| crystal | method | valence-band offset (film minus the substrate) [eV] |
|---|---|---|
| LaYO3(001) on top of Ag2SO4(001) | ML-r²SCAN+rVV10 with HSE06 band edges | 0.40 |
| LiCl(100) on top of CaGeN2(001) | ML-r²SCAN+rVV10 with HSE06 band edges | -2.37 |